formula, theory, remark, n-type Schottky barrier [eV]
NdCd(110)/Nd₂O₃(0001) contact, ML-r2SCAN+rVV10 with HSE06 band edges, this method failed a lab check; 4f levels left out, 1.16
WC(11-20)/ZnSiN₂(010) contact, ML-r2SCAN+rVV10 with HSE06 band edges, this method failed a lab check, 1.95
HoAs(100)/Cu₂MgSiSe₄(110) contact, ML-r2SCAN+rVV10 with HSE06 band edges, this method failed a lab check; 4f levels left out, 1.01
Pd₄Se(100)/SrZnO₂(101) contact, ML-r2SCAN+rVV10 with HSE06 band edges, this method failed a lab check, 1.91
MgPd(100)/AlGaN₂(010) [wurtzite (10-10)] contact, ML-r2SCAN+rVV10 with HSE06 band edges, this method failed a lab check, 2.26
"Mo₃Te₄(01-12)/GaF₃(01-12) contact, fit 2", ML-r2SCAN+rVV10 with HSE06 band edges, this method failed a lab check, 1.18
TiN(100)/BaAgP(0001) contact, ML-r2SCAN+rVV10 with HSE06 band edges, this method failed a lab check, 0.95
Fm-3m NiSi2(111) on P-4m2 AlInAs2(100) [zincblende (110)], ML-r2SCAN+rVV10 with HSE06 band edges, this method failed a lab check, 0.59
NbSe₂(0001)/GeAsSe(001) contact, ML-r2SCAN+rVV10 with HSE06 band edges, this method failed a lab check, 1.67
Ti₉Se₂(010)/HfSiO₄(100) contact, ML-r2SCAN+rVV10 with HSE06 band edges, this method failed a lab check, 2.09
"Fm-3m Pt(100) on Fm-3m CaF2(111), fit 2", ML-r2SCAN+rVV10 with HSE06 band edges, this method failed a lab check, 4.73
Cr₂AlC(0001)/PrOI(001) contact, ML-r2SCAN+rVV10 with HSE06 band edges, this method failed a lab check; 4f levels left out, 1.05
NbSb₂(001)/InVO₄(001) contact, ML-r2SCAN+rVV10 with HSE06 band edges, this method failed a lab check, 0.89
LaRu₂(111)/BaZnO₂(0001) contact, ML-r2SCAN+rVV10 with HSE06 band edges, this method failed a lab check, 0.54
MoSi₂(001)/LiO(10-12) contact, ML-r2SCAN+rVV10 with HSE06 band edges, this method failed a lab check, 1.72
Pnma Ir3Si4(100) on P-3m1 Ge2Sb2Te5(0001), ML-r2SCAN+rVV10 with HSE06 band edges, this method failed a lab check, 0.04
R-3m Bi4Se3(0001) on Fd-3m Ge(111), ML-r2SCAN+rVV10 with HSE06 band edges, this method failed a lab check, 0.60
R-3m LiPb(11-20) on I-42m Zr3GeO8(101), ML-r2SCAN+rVV10 with HSE06 band edges, this method failed a lab check, 1.26
Pm-3m LiTl(100) on P-3m1 BaMg2As2(0001), ML-r2SCAN+rVV10 with HSE06 band edges, this method failed a lab check, 0.40
Cs(100)/Mg₃NF₃(100) contact, ML-r2SCAN+rVV10 with HSE06 band edges, this method failed a lab check, 1.38
TaSe₃(10-1)/SiC(110) (F-43m) contact, ML-r2SCAN+rVV10 with HSE06 band edges, this method failed a lab check, 0.59
Cmcm YGe3(010) on P212121 BaGeO3(001), ML-r2SCAN+rVV10 with HSE06 band edges, this method failed a lab check, 0.14
TiC(100)/RbSmS₂(10-14) contact, ML-r2SCAN+rVV10 with HSE06 band edges, this method failed a lab check; 4f levels left out, 1.45
"Pt(111)/InP(100) contact, fit 2", ML-r2SCAN+rVV10 with HSE06 band edges, this method failed a lab check, 0.65
P213 CoSi(110) on R-3c Ga2O3(0001), ML-r2SCAN+rVV10 with HSE06 band edges, this method failed a lab check, 1.05
YH₂(111)/LuVO₄(110) contact, ML-r2SCAN+rVV10 with HSE06 band edges, this method failed a lab check, 0.38
"R-3m PdCoO2(0001) on F-43m ZnS(111)B, fit 2", ML-r2SCAN+rVV10 with HSE06 band edges, this method failed a lab check, 1.24
"Ni₃Sn₄(001)/Na₂S(110) contact, fit 3", ML-r2SCAN+rVV10 with HSE06 band edges, this method failed a lab check, 0.97
YZn(110)/tetragonal GeO₂(101) contact, ML-r2SCAN+rVV10 with HSE06 band edges, this method failed a lab check, 0.18
CoGa(110)/BaSrTi₂O₆(110) [perovskite (100)] contact, ML-r2SCAN+rVV10 with HSE06 band edges, this method failed a lab check, 0.40
Fm-3m Co2MnSi(110) on F-43m InP(110), ML-r2SCAN+rVV10 with HSE06 band edges, this method failed a lab check, 0.01
Ta₂Ni(110)/AlN(10-10) contact, ML-r2SCAN+rVV10 with HSE06 band edges, this method failed a lab check, 2.46